Values estimated by a neural network for materials that may not exist (not calculations).

A V_Gd center in ordered LiGdSn0.25Ge0.75Pd (P-1) was studied in ML-r2SCAN+rVV10 with HSE06 band edges (remark: further charges may be stable), where its transition level below conduction band (0/-1) equals 0.6 eV.
Within ML-r2SCAN, KLuNiSe3 (Cmcm) is found to have a magnon bandwidth of 96 meV.
TlSrVS4 (P21/m) was studied in ML-r2SCAN+rVV10 shifted to the HSE06 gap, where its predicted onset above band gap equals 0.25 eV.
Ba3Ir2As4 (C2/m) was studied in ML-r2SCAN+rVV10, where its cohesive energy equals 4.7 eV/atom.